Surrogate-model predictions

compound; space group; case; functional; result
m-HfO2; -; Mg on the Hf site next to a K atom at an interstitial site; surrogate HSE06; binding energy for E_F pinned at the host's own trapped hole's level 0.19 eV
α-Al2O3; R-3c; single Cu atom replacing Al next to the K_i defect; estimated HSE06; binding energy of the pair in charge state +2 0.18 eV
3C-SiC; F-43m; Y atom occupying a C site beside substitutional Ta on the C sublattice; ML-HSE06; binding energy (attraction positive) for Ta_C(+1) + Y_C(+1) → Ta_C–Y_C(+2) 0.65 eV